crystal & space group & method & Drude plasma energy ħΩ_p [eV] \\
\hline
Ba6SbTe3S2 & C2/m & ML-r2SCAN+rVV10 & 1.23 \\